Surrogate-model predictions

compound; space group; case; theory; remark; result
rhombohedral LAO; R-3c; S(O)-Na(Al) complex; ML-estimated HSE06 hybrid DFT; shallow levels aren't counted; (2+/0) CTL above the VBM 1.67 eV
fcc iridium; Fm-3m; diffusion of Ir-site Au via Ir vacancies; ML-estimated r2SCAN meta-GGA; -; migration barrier 2.43 eV
zinc-blende Si₀.₅Ge₀.₅; -; O(Ge)-C(Si) complex, an ordered alloy; ML-predicted HSE06 hybrid DFT; shallow levels aren't counted; (2+/+) CTL above the VBM 0.07 eV
m-hafnia; -; Si(O)-Ba(Hf) complex; ML-predicted HSE06 hybrid DFT; -; pairing energy for Fermi level in the middle of the gap (> 0 is attractive) 3.42 eV
diamond-cubic germanium; Fd-3m; Cuᵢ-Cuᵢ complex; surrogate HSE06 hybrid DFT; -; pairing energy for neutral pair from neutral constituents (> 0 is attractive) 0.05 eV
tetragonal zirconium dioxide; P4₂/nmc; diffusion of Zr-site Hf via Zr vacancies, charge state -4; ML-predicted r2SCAN meta-GGA; -; migration barrier 3.28 eV
4H-silicon carbide; P6₃mc; Liᵢ-Sc(Si) complex; surrogate HSE06 hybrid DFT; -; pairing energy for Fermi level at the conduction band minimum (> 0 is attractive) 0.92 eV
monoclinic IGZO; P2/m; Ta(In)-Ag(Ga) complex, an ordered alloy; ML-predicted HSE06 hybrid DFT; -; pairing energy for Fermi level in the middle of the gap (> 0 is attractive) 1.36 eV
cassiterite (tin dioxide); -; Te(O)-Si(O) complex; ML-HSE06 hybrid DFT; shallow levels aren't counted; (2+/0) CTL above the VBM 2.27 eV
YOF; R-3m; Se migration by the interstitial mechanism, rhombohedral, charge 0; estimated r2SCAN meta-GGA; -; migration barrier 1.28 eV
CuAu-I ordered InGaAs2; P-4m2; Na on Ga's site next to Sb on Ga's site, an ordered alloy; estimated HSE06 hybrid DFT; -; pairing energy for Na(Ga)²⁻ + Sb(Ga)²⁺ -> (Na(Ga)–Sb(Ga))⁰ (> 0 is attractive) 0.99 eV
GeO2; P42/mnm; In migration by the interstitial mechanism, rutile, charge +1; ML-HSE06 hybrid DFT; -; migration barrier 0.7 eV
fluorite cerium dioxide; -; Sc(Ce)-Sb(Ce) complex; ML-estimated HSE06 hybrid DFT; shallow levels aren't counted; (0/2−) CTL above the VBM 3 eV
zinc-blende boron nitride; F-43m; diffusion of interstitial Cu, charge state 0; ML-predicted r2SCAN meta-GGA; -; migration barrier 0.6 eV
bulk 2H-molybdenum disulphide; P6₃/mmc; diffusion of interstitial vanadium, charge state +2; surrogate HSE06 hybrid DFT; -; migration barrier 1.41 eV
wurtzite zinc oxide; P6₃mc; Si(O)-P(O) complex; ML-HSE06 hybrid DFT; shallow levels aren't counted; (+/0) CTL above the VBM 1.74 eV